InEr3S (Pm-3m)
functional: ML-r2SCAN
plasma energy ħω_p (r2SCAN): 3.32 eV

Ca2Si6HgTe3S4 (P2/m), vacancy on the silicon sublattice (VSi), growth conditions most conducive to defect formation
functional: ML-r2SCAN with HSE06 band edges
remark: further charges may be stable
formation energy with the Fermi level at midgap: 1.58 eV